Estimated by a model fitted to DFT

compound	functional	work of separation (WoS) [J m-2]
Pnma PdGe(101) on Pnma IrSi(011)	ML-estimated r2SCAN+rVV10	2.49